## intermetallic NbAu (R-3m)
ML-r²SCAN+rVV10 results
rms Fermi velocity ⟨v_F²⟩^(1/2): 5.34 ×10⁵ m/s

## vanadium nickel boride (VNiB3) (Pc)
ML-r2SCAN results
rms Fermi velocity ⟨v_F²⟩^(1/2): 2.46 ×10⁵ m/s